Estimates for ideal, clean interfaces

Within ML-estimated r2SCAN+rVV10, Pnma NiGe(001) on I-42d CuGaSe2(101) (remark: this method failed a lab check: work of separation) is found to have an interface separation energy of 1.37 J/m².

ScAl3 (110) with a BaAg2 (011) overlayer was studied in ML-estimated r2SCAN+rVV10, where its interface separation energy equals 1.4 J/m².

Within ML-estimated r2SCAN+rVV10, KDyS2 (10-14) with a Sr (10-11) overlayer (remark: this method failed a lab check: work of separation) is found to have an interface separation energy of 0.92 J/m².

SiGe (110) with a HfB2 (10-11) overlayer was studied in ML-estimated r2SCAN+rVV10 (remark: this method failed a lab check: work of separation), where its interface separation energy equals 2.55 J/m².

Within ML-estimated r2SCAN+rVV10, Ba3V2O8 (0001) with a SiO2 (101) [P41212] overlayer is found to have an interface separation energy of 1.02 J/m².

Within ML-estimated r2SCAN+rVV10, ScAlO3 (110) with an AlN (10-10) overlayer is found to have an interface separation energy of 2.79 J/m².

ThTe (110) with a BaMoO3 (100) overlayer was studied in ML-estimated r2SCAN+rVV10, where its interface separation energy equals 2.13 J/m².

YScO3 (100) with a CoPt (101) overlayer was studied in ML-estimated r2SCAN+rVV10 (remark: this method failed a lab check: work of separation), where its interface separation energy equals 1.38 J/m².

Within ML-estimated r2SCAN+rVV10, Fd-3m ZrW2(110) on Pm-3m TbHg(110) is found to have an interface separation energy of 3.46 J/m².

AlF3 (11-20) with a cubic C (110) overlayer was studied in ML-estimated r2SCAN+rVV10, where its interface separation energy equals 0.32 J/m².

cubic HfO2 (110) with a Sr (0001) overlayer was studied in ML-estimated r2SCAN+rVV10 (remark: this method failed a lab check: work of separation), where its interface separation energy equals 1.33 J/m².

R-3m Ti5Al2C3(0001) on Fm-3m Co2MnSn(111) was studied in ML-estimated r2SCAN+rVV10, where its interface separation energy equals 4.73 J/m².

Within ML-estimated r2SCAN+rVV10, MgMoN2 (0001) with a CuAu3 (111) overlayer (remark: this method failed a lab check: work of separation) is found to have an interface separation energy of 2.33 J/m².

Within ML-estimated r2SCAN+rVV10, K (100) with a Bi2Ru2O7 (111) overlayer is found to have an interface separation energy of 1.77 J/m².

AgScO2 (01-12) with a GaSe (0001) [P63/mmc] overlayer was studied in ML-estimated r2SCAN+rVV10, where its interface separation energy equals 0.4 J/m².

P-3m1 PtTe2(0001) on P63/mmc NiAs(10-10) was studied in ML-estimated r2SCAN+rVV10, where its interface separation energy equals 0.58 J/m².